Every entry in this file is a machine-learned estimate of what the listed functional would return, not a calculated or measured result. Some random noise has been added.

In ML-r2SCAN, the energy of segregation (dopant at the optimal interface site minus dopant in the semiconductor) associated with a single B atom replacing Ge at an interface site in the BaSi/Ge(111) stack (remark: an idealized interface) is 0.2 eV.
In the case of VN on Si(111) with interstitial Ru at the interface (remark: an idealized interface), the energy of segregation (dopant at the optimal interface site minus dopant in the semiconductor) from ML-r2SCAN is 0.2 eV.
Modelling Bi occupying one Si site at the interface between amorphous Hf0.7Al0.3O1.59N0.18 and SiGe(001) (remark: an idealized interface; a learned potential made the glass) with ML-r2SCAN, one finds that the dopant segregation energy is about -0.25 eV.
Going by ML-r2SCAN, the segregation energy (final minus initial energy as the dopant leaves the semiconductor interior for the best interface site) for a single Cl interstitial at the interface of MoSi2 on Ge(001) (remark: an idealized interface) should be -2.6 eV.
With the ML-r2SCAN functional, the segregation energy (energy change on moving the dopant from inside the semiconductor to its most stable interface site) for the vanadium interstitial sitting between the CoSi2 film and the Si(111) surface (remark: an idealized interface) works out to about -3.0 eV.
ML-r2SCAN interface segregation energy for the Al-on-Si substitution placed at the TaSn2-on-Si(001) interface (remark: an idealized interface): -1.5 eV.
The interfacial dopant segregation energy obtained with ML-r2SCAN for the Bi-on-Si substitution at an interface site in the YIn3/Si(110) stack (remark: an idealized interface) is -1.6 eV.
For reference, the ML-r2SCAN segregation energy (minimum dopant energy over interface sites minus its energy within the semiconductor) for the HfRh3 (relaxed from COD 1537856)/Si(110) interface with an extra Ag atom between lattice sites (remark: an idealized interface) is -3.1 eV.
Evaluating the solute segregation energy (energy with the dopant at its preferred interface site less that with it in the semiconductor) for Yb (fcc) on Si(001) with the F_i defect at the interface (remark: an idealized interface) with ML-r2SCAN gives -3.9 eV.
With the ML-r2SCAN functional, the segregation energy (minimum dopant energy over interface sites minus its energy within the semiconductor) for an interstitial Zn atom at the interface between amorphous HfO2 and Ge(001) (remark: an idealized interface; a learned potential made the glass) works out to -2.55 eV.
